GaSb/AlGaSb (Al fraction 0.8125) heterostructure (substrate: Al0.5625Ga0.4375Sb(110)) / ML-HSE06 with spin–orbit coupling (remark: this method failed a lab check) / valence-band edge of GaSb above that of Al0.8125Ga0.1875Sb 0.4 eV
Cs2SrCr2O8 (space group R-3m) / ML-r2SCAN+rVV10 / predicted bandgap energy 3.2 eV
K2NaAlAs2 (space group Ibam), H_i defect, in the growth that favours it most / ML-r2SCAN+rVV10 with HSE06 band edges (remark: further charges may be stable) / formation energy with the Fermi level at midgap 1.5 eV
(210) ZnCo2S4 surface (space group P41) / ML-r²SCAN / E_ads(O) from r2SCAN 1.3 eV
monolayer HfSe2 on TiC(100) / ML-r2SCAN+rVV10 with HSE06 band edges (remark: this method failed a lab check) / electron injection barrier 0.2 eV
(110) K2Fe2O3 surface (space group P21/c) / ML-r²SCAN / E_ads(H) from r2SCAN -0.2 eV
LaMgIn (space group R-3c) / ML-r2SCAN+rVV10 / modulus of rigidity (G) 36 GPa
Cs3SbAs2S3 (space group R-3) / ML-r2SCAN and r2SCAN+rVV10 / static ε_r 7
Ga2SbAs (space group P-4m2) / ML-r2SCAN+rVV10 / orientation-averaged linear expansion coefficient α(300 K) 7 10⁻⁶/K
MgCdSrAs2 (space group I41/acd) / ML-r²SCAN / predicted bandgap energy 1.2 eV
V7SiPd3F42 (space group C2/m), at 300 K / ML-r2SCAN+U / κ_lat without phonon-isotope scattering 1.2 W/(m·K)
Sr4Sb2S (space group I-42d) / ML-DD-r2SCANH with spin-orbit coupling / predicted bandgap energy 1.9 eV
a-Bi0.98La0.02O0.83N0.45 / ML-r2SCAN+rVV10 (remark: a learned potential made the glass) / gravimetric density 8.0 g/cm³
Al3RuSe6 (space group P2) / ML-r²SCAN / predicted bandgap energy 0.3 eV
HgMgS (Hg fraction 0.1875)/In0.125Al0.3125Ga0.5625As heterostructure (substrate: GaAs(001)) / ML-HSE06 with spin–orbit coupling (remark: this method failed a lab check) / valence-band edge of Hg0.1875Mg0.8125S above that of In0.125Al0.3125Ga0.5625As -1.8 eV
(114) Ti2VBP2 surface (space group Cmcm) / ML-r²SCAN / E_surf 2.1 J/m²